Estimated by a model fitted to DFT

## trirutile magnesium antimonate (100)/cubic cesium lead fluoride (100) junction
ML-estimated r²SCAN+rVV10 results
work of separation (WoS): 0.62 J/m²

## kagome CoSn (20$\bar{2}$1)/monoclinic Pt$_{3}$Si (110) junction
ML-estimated r²SCAN+rVV10 results
work of separation (WoS): 3.03 J/m²